Surrogate-model predictions for real and hypothetical materials (not simulated directly).

Calculations on the neutral V<sub>S</sub> defect in Mo1 S8 Ti4 (C2/m) (S-rich conditions) with ML-r²SCAN yield a formation energy of 3.1 eV.
Calculations on an Al<sub>0.75</sub>Ga<sub>0.25</sub>As<sub>0.5625</sub>Sb<sub>0.4375</sub>/In<sub>0.0625</sub>Ga<sub>0.9375</sub>P<sub>0.25</sub>Sb<sub>0.75</sub> heterostructure grown on InP(110) with ML-HSE06 with spin–orbit coupling (remark: this method failed a lab check) yield a hole barrier from the first layer into the second of -0.6 eV.
Calculations on In0.6875Al0.125Ga0.1875As/In0.625Ga0.375As0.5625Sb0.4375 on AlSb(001) with ML-HSE06 with spin–orbit coupling (remark: this method failed a lab check) yield an electron barrier from the first layer into the second of 0.1 eV.
Calculations on the Cl<sub>O</sub> defect in Cl1 O4 Y3 (Cmcm) with ML-r2SCAN with HSE06 band edges (remark: further charges may be stable) yield a transition level above valence band (0/-1) of 5.5 eV.
Calculations on Ge3 Hg1 S4 (Pm) with ML-HSE06 yield a predicted band gap of 1.4 eV.
Calculations on an InGaN (In fraction 0.1875)/InAlN (In fraction 0.125) heterostructure grown on ZnO(10−10) with ML-HSE06 with spin–orbit coupling (remark: this method failed a lab check) yield an electron barrier from the first layer into the second of 1.0 eV.
Calculations on melt-quenched amorphous Ni-B-Fe (29 at.% B and 28 at.% Fe, balance Ni) with ML-r²SCAN (remark: a learned potential made the glass; the modulus is about 15% above a fully relaxed glass's) yield a Young's modulus of 167 GPa.
Calculations on Ca3 Sb2 (R32) with ML-r²SCAN yield an electronic permittivity of 8.